Output of a DFT surrogate:

ML-r2SCAN meta-GGA predicts that O16Pb15Ru [Cm] has a predicted band gap of 0.7 eV. ML-PBEsol+U gives La2ZnWO6 [C2/c] a static permittivity of 28.